Estimates for ideal, clean interfaces

P-3m1 ZrSe2(0001) on P63/mmc WS2(0001) | estimated r2SCAN+rVV10 | W$_{sep}$: 0.29 J/m²
Fm-3m InTe(100) grown on Fm-3m ZrO$_{2}$(111) | estimated r2SCAN+rVV10 (remark: this method failed a lab check: work of separation) | W$_{sep}$: 0.44 J/m²
Pm-3m Ni3Si(111) on Fm-3m Cu(110) | estimated r2SCAN+rVV10 | W$_{sep}$: 3.31 J/m²
P6$_{3}$mc CdS(10-10) grown on Cmcm KCuO$_{2}$(010) | estimated r2SCAN+rVV10 | W$_{sep}$: 0.21 J/m²
P42/mnm IrO2(100) on F-43m ScNiBi(110) | estimated r2SCAN+rVV10 (remark: this method failed a lab check: work of separation) | W$_{sep}$: 3.56 J/m²
Cd(0001) on C54-type TiSi$_{2}$(111) | estimated r2SCAN+rVV10 (remark: this method has passed no lab check, and failed one on pairs that react) | W$_{sep}$: 1.02 J/m²
Pm-3m TmAu(110) grown on P-62m Pd$_{2}$Si(10-10) | estimated r2SCAN+rVV10 | W$_{sep}$: 3.02 J/m²
P6$_{3}$/mmc Ti$_{2}$AlN(0001) grown on Pm-3m NbRh$_{3}$(110) | estimated r2SCAN+rVV10 | W$_{sep}$: 5.33 J/m²
Y(0001) on C54-type TiSi$_{2}$(111) | estimated r2SCAN+rVV10 (remark: this method has passed no lab check, and failed one on pairs that react) | W$_{sep}$: 2.94 J/m²
Fm-3m LuS(100) grown on P4$_{2}$/mnm V$_{8}$N(100) | estimated r2SCAN+rVV10 | W$_{sep}$: 2.66 J/m²
P63/mmc Mg(0001) on Pm-3m PbTiO3(110) | estimated r2SCAN+rVV10 (remark: this method failed a lab check: work of separation) | W$_{sep}$: 1.9 J/m²
R-3m LiRhO$_{2}$(10-14) grown on I-42d SiO$_{2}$(100) | estimated r2SCAN+rVV10 | W$_{sep}$: 1.33 J/m²
Pm-3m RuAl(100) grown on Pm-3m Na$_{3}$OCl(100) | estimated r2SCAN+rVV10 (remark: this method failed a lab check: work of separation) | W$_{sep}$: 1.99 J/m²
Pm-3m PrCd(100) grown on C2/c Cu$_{6}$Sn$_{5}$(001) | estimated r2SCAN+rVV10 | W$_{sep}$: 2.54 J/m²
Fm-3m Ag(100) grown on P6$_{3}$/mmc Zr(10-11) | estimated r2SCAN+rVV10 | W$_{sep}$: 2.85 J/m²
P6$_{3}$/mmc Hf(10-11) grown on I4/mcm Ta$_{2}$B(101) | estimated r2SCAN+rVV10 | W$_{sep}$: 4.34 J/m²
P4/mmm Ca$_{3}$BN$_{3}$(110) grown on Pnna BiTaO$_{4}$(010) | estimated r2SCAN+rVV10 | W$_{sep}$: 0.83 J/m²
P4/nmm HfSiS(001) grown on I4/mmm WSi$_{2}$(001) | estimated r2SCAN+rVV10 | W$_{sep}$: 0.93 J/m²
P-3m1 Ni2In3(0001) on P-6m2 MoP(10-10) | estimated r2SCAN+rVV10 | W$_{sep}$: 1.78 J/m²
I4$_{1}$/a CaWO$_{4}$(001) grown on P-42$_{1}$m AgYTe$_{2}$(001) | estimated r2SCAN+rVV10 | W$_{sep}$: 0.58 J/m²
Pm-3m LuPd(110) grown on Fm-3m Rh(110) | estimated r2SCAN+rVV10 | W$_{sep}$: 4.31 J/m²
P4/mmm NbRu(101) grown on I4/mmm Ba$_{2}$ZrO$_{4}$(110) | estimated r2SCAN+rVV10 (remark: this method failed a lab check: work of separation) | W$_{sep}$: 1.79 J/m²
Im-3m V(100) grown on Fm-3m CoSi$_{2}$(110) | estimated r2SCAN+rVV10 | W$_{sep}$: 4 J/m²
I4/mmm WSi$_{2}$(110) grown on P-3m1 AgScSe$_{2}$(10-10) | estimated r2SCAN+rVV10 (remark: this method failed a lab check: work of separation) | W$_{sep}$: 1.57 J/m²
Pm-3m TiIr$_{3}$(110) grown on P6$_{3}$/mmc LaSeF(10-10) | estimated r2SCAN+rVV10 (remark: this method failed a lab check: work of separation) | W$_{sep}$: 1.09 J/m²
Fm-3m Fe$_{3}$Si(100) grown on Pm-3m VTc(110) | estimated r2SCAN+rVV10 | W$_{sep}$: 4.68 J/m²
Imm2 Cu$_{2}$SnTe$_{3}$(010) grown on Fm-3m SrCl$_{2}$(111) | estimated r2SCAN+rVV10 (remark: this method failed a lab check: work of separation) | W$_{sep}$: 0.22 J/m²
I4/mmm WSi$_{2}$(001) grown on C2/m Ni$_{3}$Sn$_{4}$(001) | estimated r2SCAN+rVV10 | W$_{sep}$: 2.45 J/m²
Pt$_{3}$Sn(111) on TiSi(110) | estimated r2SCAN+rVV10 (remark: this method has passed no lab check, and failed one on pairs that react) | W$_{sep}$: 3.31 J/m²
Fm-3m Co2FeAl(100) on I4/mmm Ca4As2O(001) | estimated r2SCAN+rVV10 (remark: this method failed a lab check: work of separation) | W$_{sep}$: 1.57 J/m²
F-43m BN(110) grown on R-3m NiBr$_{2}$(0001) | estimated r2SCAN+rVV10 | W$_{sep}$: 0.28 J/m²
Fm-3m LaMg$_{3}$(100) grown on Fd-3m LuRh$_{2}$(110) | estimated r2SCAN+rVV10 | W$_{sep}$: 3.32 J/m²